Estimates, from a fitted model

Columns: ML-estimated band-gap energy [eV]; ML-estimated Young's modulus [GPa]; ML-estimated bulk modulus B [GPa]; ML-estimated volume per atom [Å³]; ML-estimated enthalpy of formation ΔH_f [eV/atom]
CdCsErSe₃, 2.53 38.5 25.4 31 -1.55
Ca₀.₅₃Pb₀.₄₇TiS₃, 1.07 67 47.1 21 -1.47
Lu2Te2O7, 3.65 100 84 14.4 -2.44
CaMg₂P₂, 2.15 105 58 22 -1.12
BiO₃Tb, 2.84 113 91 15.3 -2.53
Cu₃In₄LaO₁₂, 1.55 179 166 11.4 -1.70
Tb₀.₄Eu₀.₆Cd₄Bi₃O₁₀, 2.67 90 91 15.3 -1.62
InK₃P₂, 1.35 28.9 22.5 32 -0.52
Na₃PSe₁₁Zr₂, 1.81 31.5 25.4 26 -0.96
AgAs₂HgLa, 0.32 80 64 24 -0.68
Zn1.1Ho1.62Yb0.18Ge0.1O4, 4.38 159 147 13.3 -3.19
Mn₀.₂In₂Fe₀.₈PbS₅, 1.28 54 46.8 23 -0.67
Ga₁.₅₉Sb₀.₄₁Se₀.₁₅, 0.80 69 50.1 23 -0.14
SrTe3ScAg, 1.09 53 41.3 29 -1.25
Zn0.05Ga0.95Sb0.8Se0.2, 0.83 78 58 27 -0.29
KTe₂Yb, 1.63 41.2 33.1 34 -1.50